ML-r2SCAN, quasi-harmonic to first order predicts that HfAl3SiTcNi3 (space group P4/mmm) has a mean linear thermal expansion coefficient at 300 K from r2SCAN of 9 10⁻⁶/K.